Estimated by a model fitted to DFT

compound; theory; work of separation [J/m²]
Fm-3m Rb2Te(111) on R-3m CdCl2(0001); ML-estimated r2SCAN+rVV10; 0.2